Calculated results with some random noise added

A vacancy on the O sublattice neighboring Ti on the Hf site in HfO2 (hafnium oxide) (space group #29) was studied in approximate HSE, where its (2+/+) defect level above the top of the valence band equals 2.96 eV.